However they are worded, all statements below give machine-learned estimates of the named method's results, not calculations or measurements. Some random noise has been added.

Result for P at a site normally held by Si placed at the Ca (fcc)-on-SiGe(110) interface (remark: an idealized interface), surrogate r2SCAN level, solute segregation energy (energy with the dopant at its preferred interface site less that with it in the semiconductor): -1.0 eV.
We consider one Ru atom in an interstitial position at the BaSi/Si(001) interface (remark: an idealized interface), for which the surrogate r2SCAN interfacial segregation energy is -0.5 eV.
As for interstitial Li at the junction of TiPt3 (relaxed from COD 1539263) and Ge(001) (remark: an idealized interface), the minimum segregation energy (interface minus semiconductor interior, at the most favourable site) with surrogate r2SCAN comes out at -1.24 eV.
The value we adopt for the surrogate r2SCAN segregation energy (minimum dopant energy over interface sites minus its energy within the semiconductor) of an extra Fe atom between lattice sites at the interface of PtSn on Si(111) (remark: an idealized interface) is -1.4 eV.
We consider an extra Pd atom between lattice sites at the Ge(111) face beneath a layer of Tl (hcp) (remark: an idealized interface), for which the surrogate r2SCAN interfacial segregation energy is about -1.7 eV.
Going by surrogate r2SCAN, the best-site segregation energy (interface minus semiconductor interior) for the YB2/Si(111) interface with Ti at an interstitial site (remark: an idealized interface) should be about -0.8 eV.
We consider Zn at an interstitial site at the buried interface of amorphous Nb0.9Ti0.1O2.45-covered SiGe(001) (remark: an idealized interface; a learned potential made the glass), for which the surrogate r2SCAN best-site segregation energy is -2.24 eV.
